ML estimates for real and hypothetical materials

In3 Rh2 Te1 (space group Fmm2, no. 42) by ML-r2SCAN meta-GGA → predicted bandgap 0.00 eV
B6 In5 La1 O18 (space group P-3, no. 147) by ML-r2SCAN meta-GGA → predicted bandgap 3.69 eV
Ir2 Mn1 O5 (space group Cc, no. 9) by ML-r2SCAN meta-GGA → predicted bandgap 0.00 eV
As4 Ba3 O24 V2 Zn6 (space group P1, no. 1) by ML-r2SCAN meta-GGA → predicted bandgap 3.52 eV
Al4 Ga2 Sr3 (space group P-6m2, no. 187) by ML-r2SCAN meta-GGA → predicted bandgap 0.00 eV
Al3 Co3 Cu3 Hf10 Te20 (space group P4122, no. 91) by ML-r2SCAN meta-GGA → predicted bandgap 0.00 eV
YHf5Ca10O29F (space group P1) by ML-r2SCAN meta-GGA → predicted bandgap 4.02 eV
Cu8 Fe4 Gd5 La10 Ru3 (space group R32, no. 155) by ML-r2SCAN meta-GGA → predicted bandgap 0.00 eV
Zr6Sn2GeO6 (space group Amm2) by ML-r2SCAN meta-GGA → predicted bandgap 0.00 eV
As2 Ca2 Hf3 (space group C2/m, no. 12) by ML-r2SCAN meta-GGA → predicted bandgap 0.00 eV
CaH25C25O13F5 (space group C2, no. 5) by ML-r²SCAN+rVV10 → predicted bandgap 3.86 eV
Ge2 Mn1 Tc1 (space group Pmc21, no. 26) by ML-r2SCAN meta-GGA → predicted bandgap 0.00 eV